ML-r²SCAN+rVV10 with HSE06 band edges predicts that cubic Ge(110) covered by palmierite-type Sr$_{3}$V$_{2}$O$_{8}$(0001) has a VBO (Sr$_{3}$V$_{2}$O$_{8}$ − Ge) of -2.98 eV. ML-HSE06+SOC predicts that CdSe/CdS$_{0.8125}$Se$_{0.1875}$, strained to InP (001) (remark: this method failed a lab check) has a CBO (CdS$_{0.8125}$Se$_{0.1875}$ − CdSe) of 0.11 eV. ML-DFT (r2SCAN) predicts that the (51-1) surface of Sc2V2P3 (C2/m) has an adsorption energy E$_{ads}$ of Cl at the r2SCAN level of -2.44 eV. ML-r²SCAN+rVV10 with HSE06 band edges gives orthorhombic Si$_{2}$N$_{2}$O(110) covered by hexagonal WSe$_{2}$(0001), coincidence cell 3 a VBO (WSe$_{2}$ − Si$_{2}$N$_{2}$O) of 1.84 eV. ML-DFT (r2SCAN) predicts that the (0001) surface of NaSrBiO3 (P3m1) has an ionization potential (IP) of 3.86 eV. ML-r²SCAN+rVV10 predicts that the PbWO$_{4}$(001)–Ag(111) interface (remark: this method failed a lab check) has an interface separation energy of 0.53 J m-2. ML-r²SCAN with hybrid band edges gives a 4H-SiC channel with a Ge$_{0.6}$Ti$_{0.4}$O$_{2}$ dielectric (remark: a learned potential made the glass; this method failed a lab check) a conduction-edge offset (Ge$_{0.6}$Ti$_{0.4}$O$_{2}$ minus 4H-SiC) of 0.43 eV. ML-rev-vdW-DF2 predicts that LiH$_{5}$N$_{3}$O$_{4}$ (No. 14) has an E$_{form}$ of -0.73 eV per atom. an ML model of a dielectric-dependent hybrid+SOC predicts that β-Al0.25In0.25Ga1.5O3/β-Al1.5Ga0.5O3 on β-Al1.5Ga0.5O3(010) (remark: this method failed a lab check) has a VBO (β-Al$_{0.25}$In$_{0.25}$Ga$_{1.5}$O$_{3}$ − β-Al$_{1.5}$Ga$_{0.5}$O$_{3}$) of 0.24 eV. ML-r²SCAN with HSE06's shift gives SnO$_{2}$–In$_{2}$O$_{3}$–HfO$_{2}$ glass (67.8 mol% SnO$_{2}$, 17 mol% In$_{2}$O$_{3}$, 15.2 mol% HfO$_{2}$) (remark: a learned potential made the glass; this method failed a lab check) an estimated optical band gap (Tauc) of 2.55 eV. ML-r²SCAN+rVV10 gives a neutral S vacancy in Y4AsPS2 (P2/m) (S-rich) an energy of formation of 5.10 eV. ML-r²SCAN with HSE06 band edges gives a bismuth atom occupying a calcium lattice site (Bi$_{\mathrm{Ca}}$) in CaH$_{2}$ (No. 62) (remark: further charges may be stable) a charge-state transition level (+1/0) referenced to the VBM of 2.90 eV.